Surrogate-model predictions

P42/mnm CoGa3(001)/I41/amd MoB(001) by surrogate r²SCAN+rVV10 → work of separation per unit area 3.42 J/m2
P-3m1 Hf2N2S(0001)/P4/nmm BaZrN2(001) by surrogate r²SCAN+rVV10 → work of separation per unit area 0.82 J/m2
Cmmm BiTi8O7(010) on I4/mmm MoSi2(101) by surrogate r²SCAN+rVV10 → work of separation per unit area 2.02 J/m2
Cmcm CrB(111)/P63/mmc WB2(0001) by surrogate r²SCAN+rVV10 → work of separation per unit area 5.93 J/m2
R-3m KLaO2(10-14) on R3m KBrO3(11-20) by surrogate r²SCAN+rVV10 → work of separation per unit area 0.58 J/m2
P-3m1 HfTe2(0001)/Fm-3m CeO2(111) by surrogate r²SCAN+rVV10 (remark: this method failed a lab check: work of separation) → work of separation per unit area 0.46 J/m2
Im-3m Na(110)/I4/mcm Nb5Si3(100) by surrogate r²SCAN+rVV10 → work of separation per unit area 1.27 J/m2
I4/mmm HfH2(112)/P6/mmm YbSi2(10-11) by surrogate r²SCAN+rVV10 → work of separation per unit area 1.78 J/m2
P63/mmc CrSb(10-10)/P63/mmc Ti2GaC(0001) by surrogate r²SCAN+rVV10 → work of separation per unit area 3.11 J/m2
R-3m As(0001)/P213 PdGa(100) by surrogate r²SCAN+rVV10 → work of separation per unit area 0.91 J/m2
I4/mcm Hf2Ge(101)/Pnma NiGe(011) by surrogate r²SCAN+rVV10 → work of separation per unit area 2.76 J/m2
Pbcn V2C(110) on Pm-3n V3Sn(100) by surrogate r²SCAN+rVV10 → work of separation per unit area 4.81 J/m2